Surrogate-model predictions

[estimated r2SCAN] monoclinic ZrO2, interstitial Au atoms, q = +1: activation energy for migration = 2.34 eV
[ML-predicted r2SCAN meta-GGA] rhombohedral YOF (R-3m), vanadium interstitial migration, charge state 0: migration barrier = 1.92 eV
[surrogate r2SCAN] Al2O3 (C2/m), migration of interstitial Ni, θ-phase, charge +1: energy barrier for diffusion (excluding formation) = 0.16 eV
[ML-estimated HSE06] ZrSiO4 (I41/amd), Ge(i) in charge state 0, zircon-type: energy barrier for diffusion (excluding formation) = 0.41 eV
[surrogate HSE06] GaSb (F-43m), mobile interstitial Co carrying total charge +1, zinc-blende: migration energy = 0.45 eV
[ML-predicted r2SCAN] LiTaO3 (R3c), S substituting O and migrating via a O vacancy in the +2 charge state, rhombohedral: migration energy = 2.03 eV
[surrogate r2SCAN] InGaZnO4 (P2/m), vanadium migration by the interstitial mechanism, ordered crystalline, charge +2: migration barrier = 1.1 eV
[ML-predicted HSE06] zinc-blende ZnS, 0 state of interstitial Sn: migration barrier = 0.78 eV
[ML-r2SCAN] Y2O3 (Ia-3), Pd interstitial in the +3 charge state, bixbyite: long-range migration barrier = 1.47 eV
[surrogate HSE06] AlN (P63mc), S_N–V_N complex carrying total charge 0, wurtzite: rate-limiting migration barrier = 5.28 eV
[ML-predicted r2SCAN] CaF2, Si_Ca–V_Ca complex carrying total charge 0, fluorite-type: migration barrier = 2.1 eV
[surrogate r2SCAN] TiN (Fm-3m), vacancy-mediated Bi_Ti (V_Ti partner), rock-salt: migration energy = 4.14 eV
[ML-estimated HSE06] rutile SnO2, S(i)^-2: kinetic barrier to long-range diffusion = 0.41 eV
[ML-estimated r2SCAN] fcc Au, Fe_Au-V_Au pair: migration enthalpy = 0.52 eV
[estimated r2SCAN] Y3Al5O12 (Ia-3d), Nb migration by the interstitial mechanism, garnet, charge +3: migration barrier = 1.28 eV
[ML-estimated r2SCAN] MoS2 (P63/mmc), interstitial Nb diffusion, bulk 2H, charge +3: migration barrier = 1.47 eV